Machine-learning estimates, not calculations

NbN(101̄0) (P6̄m2) covered by NiMnSb(111) (F4̄3m); ML-r²SCAN+rVV10; interfacial work of separation: 2.7 J m-2
ThIr₅(101̄0) (P6/mmm) covered by Zn(0001) (P6₃/mmc); ML-r²SCAN+rVV10; interfacial work of separation: 3.5 J m-2
PdAs₂(100) (Pa3̄) covered by Au(100) (Fm3̄m); ML-r²SCAN+rVV10; interfacial work of separation: 2 J m-2
InSb(110) (F4̄3m) covered by Y₃Ge₄(001) (Cmcm); ML-r²SCAN+rVV10 (remark: this method failed a lab check: work of separation); interfacial work of separation: 1.1 J m-2
CaSb₂O₆(101̄1) (P3̄1m) covered by ZrTe(112̄0) (P6̄m2); ML-r²SCAN+rVV10 (remark: this method failed a lab check: work of separation); interfacial work of separation: 2.5 J m-2
P-3m1 NiTe2(0001) on Pm-3m TmAu(110); ML-r²SCAN+rVV10; interfacial work of separation: 1.7 J m-2
I41/amd Sn(101) on I-42d AgGaS2(103); ML-r²SCAN+rVV10 (remark: this method failed a lab check: work of separation); interfacial work of separation: 0.9 J m-2
MnO₂(101) (P4₂/mnm) covered by SrTiO₃(100) (Pm3̄m); ML-r²SCAN+rVV10; interfacial work of separation: 1.4 J m-2